Calculated results with some random noise added

* CaF2 (Fm-3m), vanadium migration by the interstitial mechanism, fluorite-type, charge +3, unpaired electrons: 2: approximate r²SCAN (remark: r2SCAN's barrier changed by -0.44 eV from the smaller supercell to the larger, so it may not be converged in the cell's size) migration barrier for 3D percolation 1.52 eV
* indium gallium zinc oxide (P2/m), migration of the Mn interstitial, ordered crystalline, 3+ charge state, unpaired electrons: 4: approximate r²SCAN (remark: In r2SCAN a form with the displaced host atom further from the guest, or the host further rearranged, lies up to 0.1 eV below the lowest compact form) migration energy along [0 1 0] 1.25 eV
* HfZrO4 (Pc), Pd migration by the interstitial mechanism, ordered ferroelectric, charge +2: approximate HSE06 migration energy along [1 0 0] 2.16 eV
* titania (P4_2/mnm), migration of the Co interstitial, rutile, 3+ charge state: approximate HSE06 (remark: 1 of the search's elastic bands or relaxations gave no result, which could hide a lower path; The test that the top is a first-order saddle didn't settle; At the highest saddle the closed shell isn't the lowest electronic state; If the spin changes on the way, to 2 unpaired electrons, the barrier in r2SCAN could be as low as 1.09 eV; If the spin changes on the way, to 2 unpaired electrons, the barrier in HSE06 could be as low as 0.88 eV; If the spin changes on the way, to 4 unpaired electrons, the barrier in r2SCAN in the smaller cell could be as low as 1.37 eV) migration energy along [0 0 1] 1.62 eV
* carbon (Fd-3m), migration of the Ni interstitial, diamond-cubic, neutral charge state: approximate r²SCAN migration barrier for 3D percolation 0.82 eV
* boron nitride (P6_3/mmc), migration of the Mn interstitial, hexagonal, 2+ charge state, unpaired electrons: 5: approximate r²SCAN E_mig within the (0 0 1) plane 0.71 eV
* carborundum (F-43m), migration of the Ge interstitial, 3C, neutral charge state: approximate r²SCAN migration barrier for 3D percolation 1.84 eV